{"compound": "tetragonal LaBi2O4I", "space_group": "P4/mmm", "system": "(102) slab, from the bulk band edges", "method": "ML-r²SCAN", "ionization potential [eV]": 5.71}